Machine-learning estimates, not calculations

1. tetragonal Sr3Ti2O7 (001) with a tetragonal CdZnTe2 (001) [zincblende (100)] overlayer: ML-estimated r²SCAN+rVV10 work of separation W_sep 0.62 J/m2